Neural-network predictions for possibly hypothetical materials.

Calculations on amorphous B66W27Hf7 oxide with ML-r2SCAN+rVV10 (remark: a learned potential made the glass) yield an E_form of -2.5 eV per atom.